Predictions of a model fitted to DFT (not simulated directly)

When Sm2ZnGe2 (#127) is calculated with ML-r2SCAN, the electrical resistivity at 300 K is 55 uOhm cm. We ran ML-r2SCAN on Nb11Ga4 (#10) and found that its electrical resistivity at 300 K is 108 uOhm cm. We ran ML-PBEsol on Zr5Zn4 (#193) and found that its electrical resistivity at 300 K is 133 uOhm cm. We ran ML-r2SCAN on Ti4N3O (#65) and found that its electrical resistivity at 300 K is 30.9 uOhm cm. We ran ML-r2SCAN on Ca8Ir2Ga (C2/m) and found that its electrical resistivity at 300 K is 61 uOhm cm. When Fe2Co3Ni3B8 (Pmn21) is calculated with ML-PBEsol, the electrical resistivity at 300 K is 45.7 uOhm cm. When HfTe4 (#124) is calculated with ML-PBEsol + SOC, the electrical resistivity at 300 K is 67 uOhm cm. When Sc2VGaN (#123) is calculated with ML-r2SCAN, the electrical resistivity at 300 K is 44.2 uOhm cm. We ran ML-r2SCAN on Rb4La5YAuS9 (#129) and found that its electrical resistivity at 300 K is 63 uOhm cm. When Hf6Co10Si2Au3C3 (#26) is calculated with ML-r2SCAN, the electrical resistivity at 300 K is 74 uOhm cm. We ran ML-r2SCAN on TmBi12 (I4/mmm) and found that its electrical resistivity at 300 K is 86 uOhm cm. When Ba3Co2S3 (#221) is calculated with ML-PBEsol, the electrical resistivity at 300 K is 61 uOhm cm. We ran ML-r2SCAN on Zr2AgB3 (R-3m) and found that its electrical resistivity at 300 K is 24.0 uOhm cm. When Y3LuZn4Ag8 (#129) is calculated with ML-PBEsol + SOC, the electrical resistivity at 300 K is 26.7 uOhm cm. When Mg2PdCu3 (R-3m) is calculated with ML-PBEsol, the electrical resistivity at 300 K is 5.8 uOhm cm. When Ta3CoN (#2) is calculated with ML-PBEsol + SOC, the electrical resistivity at 300 K is 104 uOhm cm. When BaCa2Mn6N7 (#8) is calculated with ML-r2SCAN, the electrical resistivity at 300 K is 131 uOhm cm. We ran ML-r2SCAN on KMo3Te3 (#71) and found that its electrical resistivity at 300 K is 117 uOhm cm. When La6Zr4Mn15Si25 (#72) is calculated with ML-r2SCAN, the electrical resistivity at 300 K is 180 uOhm cm. When Y2Au3Ga2 (C2/m) is calculated with ML-r2SCAN, the electrical resistivity at 300 K is 36.7 uOhm cm. When Ti3As (P42/n) is calculated with ML-PBEsol, the electrical resistivity at 300 K is 203 uOhm cm. When TaNb4Pt7Rh7 (#12) is calculated with ML-r2SCAN, the electrical resistivity at 300 K is 40.8 uOhm cm. When Mn2Te3As2 (Cm) is calculated with ML-PBEsol + SOC, the electrical resistivity at 300 K is 74 uOhm cm. When Co4RhGa8 (#123) is calculated with ML-r2SCAN, the electrical resistivity at 300 K is 18.3 uOhm cm.